These calculated values have been blurred a little, so none is exact

Calculations on Be$_{\mathrm{i}}$ diffusion in θ-Al$_{2}$O$_{3}$ (+2 charge state) with approximate DFT (r2SCAN) yield a migration barrier along [0 1 0] of 0.84 eV.